ML estimates for materials that may not exist (not simulated directly):

Calculations on C14H8N4S2 in P42cm with ML-r2SCAN+rVV10 yield a mean lattice thermal conductivity with one isotope of each element at 300 K by the Boltzmann equation in r2SCAN of 2.03 W/(m K).
With ML-DFT-r2SCAN, we obtain for La6NiRh2Pt in No. 146 a formation energy of -0.62 eV per atom.
Calculations on the (0001) Sr2AuIr surface in No. 160 with ML-RPBE yield an adsorption energy of CO by RPBE of -0.50 eV.
With ML-r2SCAN+rVV10 with HSE06 band edges, we obtain for W(110) on In2O3(0001) (corundum structure) an electron barrier of -0.72 eV.
With ML-DFT-HSE06, we obtain for KAlSe2 in No. 33 an estimated band gap of 3.71 eV.
With ML-DFT-r2SCAN, we obtain for Ti4CuSiBi2Os2 in No. 107 a plasma frequency of 2.66 eV.
With ML-BEEF-vdW, on RPBE's structures, we obtain for the (010) RuPt15B16 surface in No. 8 an adsorption energy of H by BEEF-vdW of -0.45 eV.
Calculations on a dilute Mn impurity in Zr in No. 194 with ML-DFT-r2SCAN yield a heat of solution from its element of 0.36 eV.
Calculations on the (01-11) Mg2Sc2Te5 surface in No. 143 with ML-r2SCAN+rVV10 yield an ionization energy of 5.41 eV.
With ML-r2SCAN with HSE06 band edges, we obtain for molybdenum substituting for nitrogen in Gd2NH3 in No. 122 (remark: further charges may be stable) a transition level above valence band (0/-1) of 1.98 eV.
Calculations on Cu2RhAl in No. 123 with ML-DFT-r2SCAN yield a plasma frequency of 5.16 eV.
Calculations on the (10-1) Pt3Au5 surface in No. 10 with ML-DFT-PBEsol yield a work function of 5.48 eV.
Calculations on SrZr2Ge2 in No. 139 with ML-DFT-r2SCAN yield a bulk modulus of 74 GPa.
Calculations on Pd(001) on CoSi2(110) (fluorite structure) with ML-r2SCAN+rVV10 (remark: this method failed a lab check) yield a work of separation of 4.39 J/m².
With ML-DFT-r2SCAN, we obtain for the (210) Li5Sc3Cr6Cu2O27 surface in No. 7 an ionization energy of 6.85 eV.
Calculations on a silver-on-mercury antisite in Ag2HgSiS4 in No. 82 with ML-r2SCAN with HSE06 band edges (remark: further charges may be stable) yield a transition level above valence band (0/-1) of 0.32 eV.
With ML-r2SCAN+rVV10 with HSE06 band edges, we obtain for P-3m1 La2O2S(01-11) on P63/mmc MoSe2(0001) a valence offset (film less substrate) of -0.55 eV.
Calculations on Ag4Au2In in C2/m with ML-DFT-r2SCAN yield a shear modulus of 23.9 GPa.
With ML-DFT-r2SCAN, we obtain for the (100) Mg2CdSb6 surface in No. 98 (from the bulk band edges) an ionization energy of 4.93 eV.
With ML-DFT-r2SCAN, we obtain for ordered BaSr1.5Ca0.5ZnSi2O8 in No. 156 a hole mass of 4.2 m_e.
Calculations on a dilute Ni solute in Ir in Fm-3m with ML-DFT-r2SCAN yield a heat of solution from its element of 0.22 eV.
Calculations on the (0001) surface of Mo3Pb10W3O27 in R-3m with ML-DFT-r2SCAN yield a surface energy of 0.25 J/m².
With ML-DFT-r2SCAN, we obtain for La2RhAl in P21/m a bulk modulus of 55 GPa.
With ML-DFT-HSE06, we obtain for Zr3(As2S6)2S2 in No. 12 an estimated band gap of 2.00 eV.